Machine-learning estimates, not calculations

a film of La(111) on ZrO$_{2}$(110) (polar orthorhombic hafnia structure) was studied in ML-r2SCAN+rVV10 (remark: this method failed a lab check: a work of adhesion's change between two substrates), where its interface separation energy equals 1.78 J/m^2. Within ML-r2SCAN+rVV10, an orthorhombic Ru$_{5}$Si$_{3}$(100)/D0a Cu$_{3}$Al(001) stack is found to have a work of separation per unit area of 3.81 J/m^2. Within ML-r2SCAN+rVV10, a tetragonal Nb$_{5}$Te$_{4}$(100)/half-Heusler YNiSb(110) stack (remark: this method failed a lab check: work of separation) is found to have a work of separation per unit area of 1.03 J/m^2. Within ML-r2SCAN+rVV10, a film of Cd(0001) on ZnGa$_{2}$O$_{4}$(001) (spinel structure) (remark: this method failed a lab check: a work of adhesion's change between two substrates) is found to have an interface separation energy of 0.86 J/m^2. a hexagonal TaSi$_{2}$(0001)/cubic MgAg(111) stack was studied in ML-r2SCAN+rVV10, where its work of separation per unit area equals 2.47 J/m^2. a cubic NbO(100)/body-centered cubic Ra(110) stack was studied in ML-r2SCAN+rVV10, where its work of separation per unit area equals 1.47 J/m^2. a hexagonal AlN(0001)A/hexagonal CaIn$_{2}$P$_{2}$(0001) stack was studied in ML-r2SCAN+rVV10, where its work of separation per unit area equals 2.67 J/m^2. P63/mmc Zr(10-10) on Pm-3n Mo3Si(110) was studied in ML-r2SCAN+rVV10, where its work of separation per unit area equals 4.61 J/m^2.